Machine-learning estimates, not calculations

According to surrogate r2SCAN+rVV10, Pm-3m NdB6(111) on Pm-3m YPd3(111) has an ideal work of separation (W_sep) of 3.18 J m-2. At the surrogate r2SCAN+rVV10 level, Fm-3m PtIn2(111) on Cmcm NiB(111) shows an ideal work of separation (W_sep) of 1.87 J m-2. At the surrogate r2SCAN+rVV10 level, monoclinic Pd7Se2(001) grown on bcc molybdenum(110) shows an ideal work of separation (W_sep) of 3.73 J m-2. According to surrogate r2SCAN+rVV10, orthorhombic indium(I) bromide (010) grown on cubic calcium sulfide (100) has an ideal work of separation (W_sep) of 0.38 J m-2. At the surrogate r2SCAN+rVV10 level, Fd-3m LiZn(100) on Pm-3m TiTc(100) shows an ideal work of separation (W_sep) of 3.34 J m-2. According to surrogate r2SCAN+rVV10, fluorite-type PtIn2(111) grown on D022 NbGa3(101) has an ideal work of separation (W_sep) of 2.07 J m-2. At the surrogate r2SCAN+rVV10 level, hexagonal niobium gallium carbide (0001) grown on cubic indium phosphide (111)B (remark: this method failed a lab check: work of separation) shows an ideal work of separation (W_sep) of 3.69 J m-2. According to surrogate r2SCAN+rVV10, hexagonal niobium diboride (0001) grown on tetragonal silver indium selenide (103) (remark: this method failed a lab check: work of separation) has an ideal work of separation (W_sep) of 3.02 J m-2.